Estimates, from a fitted model

# ML-estimated fundamental gap [electronvolts]; ML-estimated Debye temperature [kelvin]; ML-estimated formation enthalpy [eV/atom]
BiBaBrO₂ 3.48 190 -2.12
Hg₉Hf₆Dy₂N₁₂Cl₁₂ 2.53 200 -1.12
YScCd3Se6 1.77 200 -1.28
SmIS₂O₉ 4.06 290 -1.86
SnAl₄CeS₉ 2.44 310 -1.39
In₀.₉₅Al₀.₀₅As (F4̄3m) 0.52 250 -0.30
C4H19Na0.8Cs18.2Hg7N4Se19 2.09 120 -0.59
Y₂Ba₃P₄O₁₆ 7.08 400 -3.32